crystal	symmetry	system	theory	remark	result
tetragonal K₂Cr₂Te₃Se₆S₂	P-42m, no. 111	T/K = 300	ML-r²SCAN+rVV10	-	isotopically pure lattice thermal conductivity 0.48 W/mK
cubic TbN(100) covered by cubic CoSb₃(110)	-	-	ML-r²SCAN+rVV10 with HSE06 band edges	4f levels left out	E_v(film) - E_v(substrate) 0.70 eV
CsMoAs2O7	P21/c	-	ML-r²SCAN+U	-	incompressibility 38.1 GPa
cubic MgBe₃B₃₂C₁₄	Pm-3m, no. 221	-	ML-r²SCAN	-	orientation-averaged linear expansion coefficient α(300 K) 4.1 ×10⁻⁶ K⁻¹
GeSn (Sn content 6.25%)/InAlP (In content 25%), coherently strained to (110)-oriented Si₀.₇₅Ge₀.₂₅	-	-	ML-HSE06 + spin-orbit coupling	this method failed a lab check	E_c(second layer) - E_c(first layer) 0.04 eV
Mg3ZnO4	P-43m	Mg migration by the interstitial mechanism, charge: 2, path: the easiest	ML-r²SCAN+rVV10 on a learned potential's paths	-	migration barrier 1.37 eV
orthorhombic Zn₂Si	Pnma, no. 62	Zn–Si antisite pair, charge: 0	ML-r²SCAN	-	energy required to interchange two atoms on nearby lattice sites 0.30 eV
tetragonal MgSiSb₂	I-42d, no. 122	-	ML-r²SCAN+rVV10	-	κ_L (avg., isotopically pure, 300 K, r2SCAN-BTE) 11.5 W/mK
triclinic Cs₃Ta₂VF₁₈	P1, no. 1	-	ML-r²SCAN	-	rigidity modulus 5.3 GPa
Sn₃Pt on a-SiO₂	-	-	ML-r²SCAN	a learned potential made the glass; this method failed a lab check	gate electrode EWF 4.19 eV
tetragonal HfPdZr₆	P4/mmm, no. 123	-	ML-r²SCAN	-	rigidity modulus 41.1 GPa
tetragonal MgAl₄MoPdRh₅	P4/mmm, no. 123	-	ML-GGA-PBEsol	-	ρ(300 K) 11.9 μΩ-cm
rhombohedral BiNO₃	R-3m, no. 166	-	ML-HSE	-	electronic dielectric constant 4.36
orthorhombic GaSb(P₂O₇)₂	Pna2₁, no. 33	-	ML-r²SCAN	-	ε_elec from r2SCAN 2.64
rhombohedral CaCoTi(PO₄)₃	R3c, no. 161	-	ML-r²SCAN+U and HSE06	-	electronic dielectric constant 3.51
monoclinic La₂Au₅Ni₃	C2/c, no. 15	(0 0 1) face	ML-r²SCAN	-	r2SCAN-calculated oxygen adsorption energy ΔE_O -0.53 eV